Surrogate-model predictions

compound; functional; separation work [J/m2]
Fd-3m Ti2C(100) on I4/mmm SrGa4(112); surrogate r²SCAN+rVV10; 2.36
hexagonal CdS(101̄0) on top of CsICl₂(101̄1); surrogate r²SCAN+rVV10; 0.41
MgB₉N(0001) on top of Si₂N₂O(100); surrogate r²SCAN+rVV10; 2.67
Pmmn TaNi3(100) on P63mc Ru7B3(10-10); surrogate r²SCAN+rVV10; 4.84